Rough figures, taken from calculations and perturbed at random

ferroelectric orthorhombic HfO$_2$, In on the Hf site | approximate HSE06 (remark: some electrons of In_Hf(-3) may be the host's own; the host may rearrange around In_Hf(-3)) | transition level below conduction band (-1/-3): 0.63 eV
wurtzite GaN in P6$_3$mc, no. 186, Li on the Ga site paired with the H interstitial | approximate HSE06 | binding energy (positive if they attract) (Li_Ga(-1) + H_i(+1) → Li_Ga–H_i(0)): 1.57 eV